Machine-learning estimates, not calculations

Within ML-estimated HSE06, C_Hf with a neighbouring V_Hf carrying total charge -4 in HfO2 (P21/c) (monoclinic) is found to have a migration barrier of 3.58 eV. Sc atom at an interstitial site in charge state +3 in Si (Fd-3m) (diamond-cubic) was studied in estimated r2SCAN, where its diffusion barrier equals 1.35 eV. Mobile interstitial Bi [+1] in MgO (rock-salt) was studied in ML-HSE06, where its kinetic barrier to long-range diffusion equals 1.07 eV. Migration of interstitial Ni in MoS2 (P63/mmc) (bulk 2H, charge +2) was studied in ML-r2SCAN, where its long-range migration barrier equals 0.98 eV. Interstitial Pd with charge 0 in WS2 (bulk 2H) was studied in ML-predicted r2SCAN, where its activation energy for migration equals 0.95 eV. Within ML-estimated r2SCAN, mobile interstitial As with charge -1 in SiC (4H) is found to have a migration enthalpy of 1.7 eV. Within surrogate r2SCAN, interstitially diffusing La [+3] in rhombohedral LiTaO3 is found to have a hopping barrier for long-range diffusion of 3.06 eV. Pt_i carrying total charge +2 in zinc-blende ZnTe was studied in surrogate r2SCAN, where its long-range migration barrier equals 0.64 eV.